# Predictions of a model fitted to DFT for possibly hypothetical materials (not calculations)

When a neutral vacant O site (Vac_{O}) in Ba4CaSn5O15 (P4/mmm, #123) (under oxygen-rich conditions) is calculated with ML-r2SCAN meta-GGA, the defect formation energy is 4.12 eV.